Approximate values from a learned model for known or invented materials (not first-principles results)

compound & method & remark & conduction band offset of In$_{0.625}$Al$_{0.375}$As with respect to In$_{0.8125}$Al$_{0.1875}$As$_{0.5}$P$_{0.5}$ [eV] \\
\hline
junction between In$_{0.8125}$Al$_{0.1875}$As$_{0.5}$P$_{0.5}$ and Al$_{0.375}$In$_{0.625}$As on a (110) InAs substrate & ML-HSE06+SOC & this method failed a lab check & 0.05 \\